# Values estimated by a neural network for real and hypothetical materials

crystal, symmetry, case, theory, remark, result
BaZr4Se8, R-3m, -, ML-r2SCAN+rVV10, -, ΔE_f -1.7 eV per atom
Ca3Cu2Si4, "C2/m, #12", -, ML-r²SCAN, -, incompressibility 72 GPa
AgBe2GaSe4, "I-42m, #121", -, ML-r²SCAN, -, ΔE_f -0.7 eV per atom
Sr6ZnRu2O12, "C2/m, #12", -, ML-r²SCAN, -, m_e* 8 m₀
TaMnRuO7(22-1), "C2/c, #15", from the bulk band edges, ML-HSE, -, IP 7.9 eV
"P63/mmc Zn(0001) grown on P63mc GaN(11-20), coincidence cell 3", -, -, ML-r2SCAN+rVV10, this method failed a lab check, W_sep 1.2 J/m²
non-crystalline Ta9As19Sb37Se35, -, -, ML-r2SCAN+rVV10, a learned potential made the glass, Young's modulus 28 GPa
Ca3Bi2Ge3O12, Ia-3d, -, ML-r²SCAN, -, incompressibility 109 GPa
PO2Cl, "Cmc21, #36", -, ML-r2SCAN+rVV10, -, incompressibility 13 GPa
Zr2Cu–GaAs(110) interface, -, -, ML-r2SCAN with HSE06 band edges, this method failed a lab check, electron barrier height 0.5 eV
HoSCl, "P4/nmm, #129", -, ML-r²SCAN, -, clamped-ion dielectric permittivity ε(∞) 5.5
non-crystalline Si70H30 (mass density 1.951 g cm⁻³), -, -, ML-r2SCAN+rVV10, a learned potential made the glass, energy of formation 0.2 eV per atom
Ba3MgTe2O9(0001), "P-3m1, #164", -, ML-r²SCAN, -, work function φ 2.8 eV
vanadium metal, "I-43m, #217", dilute Zr solute, ML-r²SCAN, -, dissolution energy from the elemental solute 1.0 eV
Mg2Ga4SiSnP8, P1, -, ML-r2SCANh, -, estimated band gap 2.4 eV
TaFeRuGa, "F-43m, #216", -, ML-r²SCAN, -, static dielectric constant 57
monolayer InSe on TaN(100), -, -, ML-r2SCAN+rVV10 with HSE06 band edges, this method failed a lab check, electron barrier height 0.6 eV
non-crystalline (SrO)0.497(SiO2)0.466(Li2O)0.036, -, -, ML-r2SCAN+rVV10, a learned potential made the glass, density ρ 3.6 g/cm³
K4BaI6, "Cmcm, #63", -, ML-r2SCAN+rVV10, -, m_e* 0.9 m₀
Sc3Ge5NaO14, "P-42m, #111", -, ML-GGA-PBEsol, -, estimated band gap 1.0 eV
Mg3Sb6O6N8, "P-3, #147", Ni dopant on a Mg site (NiMg), ML-r2SCAN with HSE06 band edges, further charges may be stable, ε(0/−1) − E_v 2.8 eV
non-crystalline (Al2O3)0.379(GeO2)0.621, -, -, an ML model of a learned potential, -, density ρ 3.3 g/cm³
zinc diphosphide, "Pna21, #33", -, ML-G0W0 with spin-orbit coupling, -, estimated band gap 2.2 eV
scandium, "P63/mmc, #194", dilute Sn solute, ML-r²SCAN, -, dissolution energy from the elemental solute -1.8 eV
Ia-3 Sc2O3(110) on R-3c LaAlO3(11-20), -, -, ML-r2SCAN+rVV10 with HSE06 band edges, -, ΔE_v (Sc2O3 relative to LaAlO3) -0.1 eV
magnesium in copper at 900 K, -, -, ML-r²SCAN, -, free energy change per solute atom on segregation from the bulk to grain boundaries -0.4 eV
Ca4SnSe5, "C2/m, #12", -, ML-r2SCAN+rVV10, -, hole effective mass m_h* 1.3 m₀
Mn2C, "P-3m1, #164", -, ML-r²SCAN, -, average linear thermal expansion coefficient at room temperature 10 ppm/K
TbCr4Fe8, "I4/mmm, #139", -, ML-r²SCAN, 4f levels left out, estimated band gap 0.0 eV
Fm-3m BaSe(100) grown on R-3c NdAlO3(10-14), -, -, ML-r2SCAN+rVV10, this method failed a lab check, W_sep 0.7 J/m²
ErNi6Si4, Immm, -, ML-r²SCAN, -, plasma frequency ω_p 3.1 eV
non-crystalline (TeO2)0.765(Nb2O5)0.167(Y2O3)0.068, -, -, ML-r2SCAN+rVV10, a learned potential made the glass, energy of formation -1.9 eV per atom